Surrogate-model predictions

crystal, symmetry, system, functional, remark, result
h-BN, P63/mmc, Al substituting for B and Hf occupying one B site on neighbouring sites, ML-HSE06, -, "energy lowering upon pairing, Al_B(0) + Hf_B(0) → Al_B–Hf_B(0) 0.66 eV"
bulk 2H-WS2, -, Ni_W-S_i complex, surrogate HSE06, -, binding energy at E_F = mid-gap 0.65 eV
wurtzite BeO, P63mc, nearest-neighbor pair of interstitial Na and C on the O site, estimated HSE06, -, "complex binding energy, C_O(+2) + Na_i(+1) → C_O–Na_i(+3) -0.79 eV"
2H-MoS2, P63/mmc, Mg_Mo-Ti_Mo pair, ML-estimated HSE06, shallow levels aren't counted, energy of the -2/-3 transition above the valence band top 1.19 eV
hexagonal La2O3, -, substitutional C on the O site as a nearest neighbour of substitutional Sr on the La site, ML-HSE06, shallow levels aren't counted, transition level above valence band (-1/-2) 3.35 eV
Al2O3, -, "Al-site Sr with an adjacent Al vacancy with charge -4, θ-phase", ML-predicted HSE06, -, migration enthalpy 2.82 eV
α-quartz SiO2, -, nearest-neighbor pair of a C interstitial and Fe substituting for Si, surrogate HSE06, -, defect-pair binding energy for Fe_Si(-1) + C_i(+1) → Fe_Si–C_i(0) 2.06 eV
ZB InP, -, La in place of one In atom paired with a missing In atom, ML-estimated HSE06, -, "complex binding energy, La_In(0) + v_In(-1) → La_In–v_In(-1) 0.47 eV"